Approximate values from a learned model for known or invented materials (not first-principles results):

When amorphous Sr51Al41Mg8 oxide is calculated with an ML model of a learned potential, the density ρ is 3.77 g/cc.
We ran ML-HSE on vanadium replacing Si in Cu$_2$SiS$_3$ [Cc] (remark: further charges may be stable) and found that its (+/0) charge transition level above the VBM is 0.01 eV.
We ran ML-r²SCAN on amorphous Co79Zr16B5 (remark: a learned potential made the glass; the modulus is about 15% above a fully relaxed glass's) and found that its elastic modulus (E) is 138 GPa.
We ran an ML model of a dielectric-dependent hybrid + SOC on β-Al0.75Ga1.25O3/β-Al1.25In0.5Ga0.25O3 on β-Al0.5Ga1.5O3(001) (remark: this method failed a lab check) and found that its VBM of β-Al$_{0.75}$Ga$_{1.25}$O$_3$ relative to β-Al$_{1.25}$In$_{0.5}$Ga$_{0.25}$O$_3$ is -0.04 eV.
When rubidium auride (110) on Ca$_2$ZnN$_2$(001) is calculated with ML-r²SCAN+rVV10 (remark: this method failed a lab check), the work of interfacial separation is 0.53 J/m^2.
When the (010) surface of PtSb32O47 [P1] (from the bulk band edges) is calculated with ML-HSE, the ionization potential is 5.42 eV.
We ran ML-r²SCAN+rVV10 on C$_{15}$H$_{14}$ClN$_5$O$_4$ [C2/c] and found that its average electron effective mass is 8.9 m_e.
When Mn as a dilute alloying solute in Re [P6$_3$/mmc] is calculated with ML-r²SCAN, the enthalpy of solution from the pure element is 0.22 eV.
We ran ML-r²SCAN with HSE06 band edges on B on C's site in Al4C3 [R-3m] (in the growth that favours it most) (remark: further charges may be stable) and found that its formation energy for E$_F$ in the middle of the band gap is 0.22 eV.
When SiC$_2$N$_4$(110) grown on beryllium fluoride (01$\bar{1}$1), coincidence cell 2 is calculated with ML-r²SCAN+rVV10 with HSE06 band edges, the VBM of SiC$_2$N$_4$ relative to BeF$_2$ is 4.30 eV.
When a (111) slab of Ni₂LaSrO₆ [Fm-3m] is calculated with ML-r²SCAN+rVV10, the work function φ is 4.78 eV.
When SrCa2O3 [Immm] is calculated with ML-r²SCANh, the ε$_s$ is 16.5.
When the (10-17) surface of Ba2CaBe2As2F4 [R3] is calculated with ML-r²SCAN, the ionization potential is 3.69 eV.
When copper aluminum diselenide (110) grown on magnesium hydride (100), coincidence cell 3 is calculated with ML-r²SCAN+rVV10 with HSE06 band edges, the VBM of CuAlSe$_2$ relative to MgH$_2$ is 2.15 eV.
We ran ML-r²SCAN, with HSE06's ε∞ on ScB3O6 [P-1] and found that its ε$_s$ is 6.7.
When ML hafnium disulfide supported on HfSiS is calculated with ML-r²SCAN+rVV10 with HSE06 band edges (remark: this method failed a lab check), the Schottky barrier Φ$_n$ is 0.25 eV.